PbSc3(AsO4)(PoO4)(OH)6 [R3m, No. 160] (T/K = 300) was studied in ML-r2SCAN+U, where its isochoric heat capacity per unit volume equals 2.33 MJ/(m³ K).
YSc3(AlO3)4 [P-1, No. 2] (T/K = 300) was studied in ML-DFT (r2SCAN), where its isochoric heat capacity per unit volume equals 2.92 MJ/(m³ K).
CsEuAsSe3 [P21/c, No. 14] (T/K = 300) was studied in ML-r2SCAN+rVV10, where its isochoric heat capacity per unit volume equals 1.27 MJ/(m³ K).
Ba6ZrNb4O18 [R-3m, No. 166] (T/K = 300) was studied in ML-DFT (r2SCAN), where its isochoric heat capacity per unit volume equals 2.33 MJ/(m³ K).
Within ML-DFT (r2SCAN), BaAsO2(TaO4) [P21/c, No. 14] (T/K = 300) is found to have an isochoric heat capacity per unit volume of 2.06 MJ/(m³ K).
Cd2TeS [C2/c, No. 15] (T/K = 300) was studied in ML-r2SCAN+rVV10, where its isochoric heat capacity per unit volume equals 1.33 MJ/(m³ K).
RbCa2Mg2As3 [P4/mmm] (at 300 K) was studied in ML-DFT (r2SCAN), where its isochoric heat capacity per unit volume equals 1.43 MJ/(m³ K).
CaZnAg2Sb2Se4O4 [I-4] (at 300 K) was studied in ML-DFT (r2SCAN), where its isochoric heat capacity per unit volume equals 1.74 MJ/(m³ K).
BaSr3Mg2Sb3As [Cmc21, No. 36] (T/K = 300) was studied in ML-r2SCAN+rVV10, where its isochoric heat capacity per unit volume equals 1.21 MJ/(m³ K).
Within ML-DFT (r2SCAN), Sc2Fe2Te5 [Cmc21] (at 300 K) is found to have an isochoric heat capacity per unit volume of 1.44 MJ/(m³ K).
Within ML-DFT (r2SCAN), La6CrGe2Se14 [P1] (at 300 K) is found to have an isochoric heat capacity per unit volume of 1.50 MJ/(m³ K).
BeSb2O6 [P42/mnm] (at 300 K) was studied in ML-r2SCAN+U, where its isochoric heat capacity per unit volume equals 2.67 MJ/(m³ K).